- AlY4At5 (#12), (71-1) surface: ML-r2SCAN+rVV10 vacuum work function 3.3 eV
- Tl3Ce2YS6 (thallium cerium yttrium sulfide) (#12), (010) surface, from the bulk band edges: ML-hybrid DFT (HSE06) E_vac − E_VBM 4.7 eV